Formula & Theory & Remark & Formation energy per atom [eV per atom] \\
\hline
amorphous silicon zirconium calcium oxynitride (Zr/(Si+Zr+Ca) = 0.27, Ca/(Si+Zr+Ca) = 0.1, N/(N+O) = 0.3) & ML-r2SCAN+rVV10 & a learned potential made the glass & -2.56 \\
amorphous Si0.13Se0.39S0.48 & ML-r2SCAN+rVV10 & a learned potential made the glass & -0.14 \\